However they are worded, all statements below give machine-learned estimates of the named method's results, not calculations or measurements. Some random noise has been added.

Next is Cr(110) on rock salt-type ZrN(110) with 6.8 atoms/nm² of C where the two meet (remark: not checked against measurements), where estimated r2SCAN puts the work of separation at 3.85 J/m2.
Method: estimated r2SCAN+rVV10; property: separation energy per unit area (after relaxation, impurity kept on the side that minimizes the energy); structure: Rh(001) on delafossite-type PdCoO2(01-12) with Mg impurities at 2.3e14 cm⁻² trapped beneath the film (remark: this method has passed no lab check, and failed one on pairs that react); value: about 2.39 J/m2.
Using estimated r2SCAN+rVV10, we find that the relaxed work of separation (cost per unit area of detaching the film, with the impurity on the more favourable face) for the Sn(100)/FeB-type TiSi(001) boundary decorated with F at a coverage of 1 ML (remark: this method has passed no lab check, and failed one on pairs that react) is about 0.61 J/m².
According to estimated r2SCAN+rVV10, the relaxed work of separation for Ag(111) in contact with rock salt-type SrO(001) across an interface containing an amount of Zr equivalent to 0.44 ML (remark: this method failed a lab check: a work of adhesion's change between two substrates) equals about 2.0 J/m2.
Method: estimated r2SCAN+rVV10; property: work of separation (relaxed, with the impurity staying on whichever surface gives the lower energy); structure: the interface between TiN(001) and YTaO4(010) (M′-fergusonite structure) containing B at an areal density of 7.5 nm^-2 (remark: this method failed a lab check: a work of adhesion's change between two substrates); value: 1.1 J/m².
[estimated r2SCAN] The relaxed separation work (lower of the values for leaving the impurity on the film or on the substrate) for the Bi(0001)/Ti-ended TiB2(0001) (aluminium diboride structure) stack with an amount of N equivalent to 1.29 ML between the layers (remark: not checked against measurements) is 0.5 J/m².
This section concerns the interface between Au(111) and rock salt-type NbN(001) containing S at an areal density of 8.4 nm^-2 (remark: not checked against measurements), whose relaxed adhesion energy (work per area to split the interface, minimized over which surface keeps the impurity) in estimated r2SCAN is 0.20 J/m².
When the TiN(001)/quartz-type SiO2(0001) stack with 7.8e14 atoms/cm² of H between the layers (remark: not checked against measurements) is treated with estimated r2SCAN, the relaxed work of adhesion is 0.1 J/m2.
The estimated r2SCAN value of the relaxed work of adhesion for a layer of Au(111) on a substrate of NbC(110) (rock salt structure) with Mg at a dose of 1.2e15 cm^-2 sandwiched between them (remark: not checked against measurements) is 2.70 J/m2.
The estimated r2SCAN+rVV10 functional places the work of separation (relaxed separated slabs minus the joined interface, per unit area, with the impurity on its preferred side) for the Au(001)/IrO2(100) (rutile structure) boundary decorated with Ti at 0.40 monolayer coverage (remark: this method has passed no lab check, and failed one on pairs that react) at 1.7 J/m².
For ζ-Fe2N-type Mo2C(111) covered first with a sheet density of 5.4e14 N atoms per cm² and then with Bi(0001) (remark: not checked against measurements), estimated r2SCAN gives the work of separation (relaxed separated slabs minus the joined interface, per unit area, with the impurity on its preferred side) as about 0.2 J/m2.
If you need the work of adhesion (energy per area to part the interface into relaxed surfaces, leaving the impurity where the energy is lower) for Zr-ended ZrB2(0001) (aluminium diboride structure) coated with Al3Sc(111), with 2.7e14 C atoms per square centimetre at the boundary (remark: this method has passed no lab check, and failed one on pairs that react), estimated r2SCAN+rVV10 gives about 3.59 J/m².
In the case of Hf-ended aluminium diboride-type HfB2(0001) coated with Ca(001), with Cl at a coverage of 1.00 ML at the boundary (remark: this method has passed no lab check, and failed one on pairs that react), the film-substrate work of separation (including relaxation, with the impurity remaining on the surface where it is more stable) from estimated r2SCAN+rVV10 is 1.3 J/m².
The estimated r2SCAN+rVV10 number for the work of separation (relaxed, with the impurity staying on whichever surface gives the lower energy) of the interface between NiAl(110) and BeAl2O4(100) (olivine structure) containing Cr at a coverage of 0.19 ML (remark: this method failed a lab check: a work of adhesion's change between two substrates) is 2.1 J/m2.
